Estimates, from a fitted model

# ML-estimated coefficient of thermal conductivity [W/mK]; ML-estimated bulk modulus [GPa]; ML-estimated formation energy [eV/at.]
Ba$_{5}$Si$_{2}$P$_{6}$: 1.4 44.0 -1.1
Cd$_{0.87}$Be$_{0.13}$Te: 1.7 43.6 -0.49
C0.08Si0.92O2: 3.9 48.7 -3.0
TbNiSe: 8 82 -1.2
Ti3N2: 23 224 -1.6
CuCo$_{1.72}$Sn$_{0.28}$S$_{4}$: 3.7 104 -0.51
KAlS$_{2}$ (space group I-42d, No. 122): 2.7 30.7 -1.5
KAsS$_{2}$: 1.5 15.2 -0.73
BaSb: 1.4 31.4 -1.1
RbLu(WO4)2: 2.7 108 -2.7
YPdGe: 13 112 -1.0
Ba$_{4}$Zr$_{3}$Se$_{10}$: 0.68 58 -1.9
Ho$_{2}$Zr$_{2}$O$_{7}$: 1.9 169 -3.8
Li$_{2}$EuYBiF$_{11}$: 1.8 68 -3.6
OAgS (space group Cmc2$_{1}$, No. 36): 0.8 40.2 -0.59
AgInOTe: 2.0 58 -0.76
Mg$_{2}$Si$_{0.5}$Ge$_{0.5}$ (space group Fm-3m, No. 225): 4.0 54 -0.30
strontium trisulfide: 1.8 41.6 -1.3
CuCo$_{0.36}$Sn$_{1.64}$S$_{4}$: 1.1 67 -0.51
HgF1.2H0.8 (space group Fm-3m): 1.6 37.5 -1.1
InBiSe2O (space group P4/nmm): 1.1 62 -0.8
Tb$_{6}$Bi$_{2}$B$_{6}$WO$_{24}$: 1.9 132 -3.0
MgSnCu2Se4: 2.7 56 -0.62
AgAs$_{2}$ (space group P2$_{1}$/c, No. 14): 2.5 64 0.00